compound, space group, case, theory, remark, result
cubic Ti3Si, Pm-3n, (110) slab, ML-r2SCAN, -, vacuum work function 3.6 eV
tetragonal BaIF, P4/nmm, (001) slab, ML-r2SCAN, -, surface energy σ 0.0 J/m2
monoclinic Ba2RhAl2, C2/m, -, ML-r2SCAN, -, bulk modulus K 28 GPa
amorphous tantalum boron hafnium oxide (Ta0.38B0.31Hf0.31O2.035), -, -, ML-r²SCAN+rVV10, a learned potential made the glass, mass density (ρ) 6.7 g cm⁻³